Machine-learning estimates, not calculations

CdTe (F-43m), N migration by the vacancy mechanism, zinc-blende, on Te's site, paired with a vacancy of Te, charge -1
functional: ML-HSE06
kinetic barrier to long-range diffusion: 1.93 eV

GaSb (F-43m), Re migration by the vacancy mechanism, zinc-blende, on Ga's site, paired with a vacancy of Ga, charge -2
functional: ML-estimated r2SCAN
migration barrier: 1.84 eV

TiSi2 (Fddd), lithium migration by the vacancy mechanism, C54, on Si's site, paired with a vacancy of Si
functional: ML-r2SCAN
kinetic barrier to long-range diffusion: 1.08 eV

GaN, mobile interstitial Re in charge state +2, wurtzite
functional: ML-estimated r2SCAN
migration barrier: 1.4 eV

GaP (F-43m), N migration by the vacancy mechanism, zinc-blende, on P's site, paired with a vacancy of P, charge +1
functional: estimated r2SCAN
rate-limiting migration barrier: 2.75 eV

NiSi, N on the Si site paired with a Si vacancy, orthorhombic
functional: ML-estimated r2SCAN
migration barrier: 1.57 eV

fluorite CaF2, Si_Ca–V_Ca complex [-2]
functional: surrogate r2SCAN
activation energy for migration: 1.67 eV

InGaAs2 (P-4m2), Sn_i^+1, ordered zinc-blende
functional: ML-estimated HSE06
energy barrier for diffusion (excluding formation): 0.7 eV

BeO (P63mc), Ge(i) in charge state +2, wurtzite
functional: surrogate r2SCAN
migration barrier: 1.38 eV

anatase TiO2, -3 state of Ta_Ti + V_Ti complex
functional: ML-predicted r2SCAN
migration barrier: 2.71 eV

Hf0.5Zr0.5O2 in hafnia's polar orthorhombic form, with Hf and Zr in alternate (001) planes, N on interstitial sites, q = -1
functional: ML-estimated HSE06
activation energy for migration: 1.01 eV

InP (F-43m), N atom at an interstitial site carrying total charge -3, zinc-blende
functional: ML-r2SCAN
hopping barrier for long-range diffusion: 1.6 eV